Learned estimates of DFT results for real and hypothetical materials.

1. Sr3O2Se (P2/m, no. 10): ML-r2SCAN+rVV10 estimated smallest direct gap 2.79 eV
2. KBeScTe3 (C2/c, no. 15): ML-r2SCAN+rVV10 estimated smallest direct gap 1.16 eV
3. CeBi6O4(AsO4)4 (P-1, no. 2): ML-r2SCAN estimated smallest direct gap 0.82 eV
4. Al3Ti4Ta2NbO20 (Cm, no. 8): ML-r2SCAN estimated smallest direct gap 2.82 eV
5. CuMg2Ti2O7 (Imm2, no. 44): ML-HSE06 estimated smallest direct gap 3.17 eV
6. Li2Zr3Pt2AuIn3 (I-4m2, no. 119): ML-HSEsol estimated smallest direct gap 1.35 eV
7. BaSr3GeN4 (P-1): ML-HSE06 estimated smallest direct gap 2.16 eV
8. Sr4Te3Se (R-3, no. 148): ML-r2SCAN+rVV10 estimated smallest direct gap 2.57 eV
9. Cs2MgTe2 (Ibam, no. 72): ML-r2SCAN estimated smallest direct gap 3.03 eV
10. Tl2PbPuSe4 (P2/m, no. 10): ML-r2SCAN+rVV10 estimated smallest direct gap 0.31 eV
11. KGa3GeP4 (P63mc): ML-HSE06 estimated smallest direct gap 1.68 eV
12. FrB2Cl7 (C2/c): ML-r2SCAN+U estimated smallest direct gap 5.92 eV
13. CTaN3 (I2_12_12_1, no. 24): ML-HSE06 estimated smallest direct gap 2.65 eV
14. NaUCl6 (R-3, no. 148): ML-r2SCAN+U estimated smallest direct gap 2.35 eV
15. CsNbO3 (R-3, no. 148): ML-HSE06 estimated smallest direct gap 5.43 eV
16. KCoH4 (Imma, no. 74): ML-HSE06 estimated smallest direct gap 2.78 eV
17. KGdSe2 (R-3m, no. 166): ML-HSE06 estimated smallest direct gap 3.14 eV
18. KHfAlO4 (P2/m, no. 10): ML-r2SCAN+U estimated smallest direct gap 4.88 eV
19. NaBaAlO3 (P2_1/c, no. 14): ML-HSE06 estimated smallest direct gap 5.49 eV
20. Ba4SiP4 (P-42_1m, no. 113): ML-HSE06 estimated smallest direct gap 1.32 eV
21. KTlSe2 (C2/c, no. 15): ML-HSE06 estimated smallest direct gap 1.76 eV
22. SiRuO4 (Cmmm): ML-HSE06 estimated smallest direct gap 2.08 eV
23. CsGaSnCl5 (P-6, no. 174): ML-HSE06 estimated smallest direct gap 3.50 eV
24. MgSc2SnAs4 (I-42m, no. 121): ML-GW (G0W0@HSE06) estimated smallest direct gap 1.79 eV
25. SrCaCe2Si2O10 (P2_1, no. 4): ML-r2SCAN estimated smallest direct gap 2.04 eV
26. ScBi2InO6 (P2_1/c, no. 14): ML-HSE06 estimated smallest direct gap 4.18 eV
27. PtLa2SnO6 (P-1, no. 2): ML-r2SCAN+rVV10 estimated smallest direct gap 1.97 eV
28. Li2Mg2TiSiO7 (Pc): ML-HSE06 estimated smallest direct gap 5.76 eV
29. BaSr2Zn2O5 (P63/mmc): ML-r2SCAN+rVV10 estimated smallest direct gap 2.44 eV
30. Na2SiSe3 (C2/m, no. 12): ML-r2SCAN+rVV10 estimated smallest direct gap 2.43 eV
31. Mg2AlHg2B2O6F5 (P-6, no. 174): ML-GW (G0W0@r2SCAN) estimated smallest direct gap 5.41 eV
32. CaGa2O4 (P6_122, no. 178): ML-HSE06 estimated smallest direct gap 4.77 eV